Output of a DFT surrogate:

With ML-r2SCAN meta-GGA, we obtain for KGaSe<sub>2</sub> (No. 140) a cohesive energy per atom of 3.29 eV atom⁻¹. Calculations on CsBa<sub>7</sub>Bi<sub>3</sub>Se<sub>3</sub> (No. 146) with ML-r2SCAN+rVV10 yield a cohesive energy per atom of 3.90 eV atom⁻¹.